trigonal N6Sc2Ta3V (No. 156) was studied in ML-DFT-PBEsol, where its bulk modulus equals 301 GPa.
Within ML-DFT-r2SCAN, the Pt3Nb–amorphous ZrO2 interface (remark: a learned potential made the glass; this method failed a lab check) is found to have an effective work function of 4.65 eV.
The (1 1 -1) surface plane of monoclinic Fe2La4O9 (No. 14) was studied in an ML model of the study of adsorption in HSE06 (starting from r2SCAN's structures), where its adsorption energy of H by HSE06 equals -0.49 eV.
Within ML-DFT-r2SCAN, rhombohedral MgSrZn17 (No. 160) is found to have a formation energy of -0.11 eV/atom.